Estimates from a network trained on simulations for known or invented materials.

crystal & method & remark & formation energy [eV/atom] \\
\hline
non-crystalline Si₀.₅₇S₀.₄₃ & ML-r2SCAN+D3 & a learned potential made the glass & -0.37 \\
amorphous La62Se32Ti6 oxide & ML-r²SCAN & a learned potential made the glass & -2.86 \\
non-crystalline aluminum silicon oxynitride (Si/(Al+Si) = 0.48, N/(N+O) = 0.24) & ML-r²SCAN & a learned potential made the glass & -2.50 \\
non-crystalline aluminum germanium oxynitride (Ge/(Al+Ge) = 0.43, N/(N+O) = 0.27) & ML-r²SCAN & a learned potential made the glass & -2.17 \\
non-crystalline Ge₀.₀₇Sb₀.₁₅Te₀.₂₈S₀.₅ & ML-r2SCAN+D3 & a learned potential made the glass & -0.08 \\
non-crystalline Si₀.₄₆La₀.₂₈Al₀.₂Ta₀.₀₆O₁.₇₉ & ML-r²SCAN & a learned potential made the glass & -3.21 \\
non-crystalline Ga₀.₂₁Si₀.₁₂Te₀.₁₆Se₀.₅₁ & ML-r2SCAN+D3 & a learned potential made the glass & -0.38 \\
amorphous Ga13Ge5Te82 & ML-r2SCAN+D3 & a learned potential made the glass & -0.02 \\
non-crystalline Si₀.₅₄Sc₀.₁₆Ti₀.₁₅Al₀.₁₅O₁.₈₅ & ML-r²SCAN & a learned potential made the glass & -3.08 \\
amorphous Sb84Mg16 oxynitride with 28% N & ML-r²SCAN & a learned potential made the glass & -1.39 \\
non-crystalline Ge₀.₃₁Si₀.₁₄Sb₀.₁₉Se₀.₃₆ & ML-r2SCAN+D3 & a learned potential made the glass & -0.07 \\
amorphous As63Sr37 oxynitride with 21% N & ML-r²SCAN & a learned potential made the glass & -2.03 \\
non-crystalline Mg₀.₄₈Si₀.₃₆Y₀.₁₆O₁.₄₄ & ML-r²SCAN & a learned potential made the glass & -3.09 \\
amorphous Al45Mg25Si21Ti9 oxide & ML-r²SCAN & a learned potential made the glass & -3.04 \\
amorphous Te24Sb23Al9Se44 & ML-r2SCAN+D3 & a learned potential made the glass & -0.24 \\
non-crystalline As₀.₂₂Se₀.₇₄S₀.₀₄ & ML-r2SCAN+D3 & a learned potential made the glass & 0.03 \\